Ba₂Nb₅O₉(001) on top of CdP₂(110), fit 3
functional: ML-r²SCAN+rVV10 with HSE06 band edges
remark: this method failed a lab check
Schottky barrier height for electrons: 0.8 eV

Co₃MoTeO₈ [P2₁2₁2]
functional: ML-r2SCAN meta-GGA
formation enthalpy: -1.4 eV per atom

AsCS3 [Ima2]
functional: ML-r²SCAN and r²SCAN+rVV10
ε_∞: 5.1

CdGaP2 [P-4m2]
functional: ML-r²SCAN+rVV10
predicted bandgap: 0.0 eV

Ba₂ZnO₃(001)/ZnSiO₃(100) heterojunction
functional: ML-r²SCAN+rVV10 with HSE06 band edges
E_v(Ba₂ZnO₃) - E_v(ZnSiO₃): 1.5 eV

Ba₄Ca₄GaSn₃IrAu₃ [P-1]
functional: ML-r2SCAN meta-GGA
free-carrier plasma frequency: 1.8 eV

CaCu₂GeSe₄ [Ama2]
functional: ML-HSE06 hybrid DFT
predicted bandgap: 1.8 eV

Li₁₀In₅AgSn₂ [Pmmn]
functional: ML-r²SCAN+rVV10
G: 28 GPa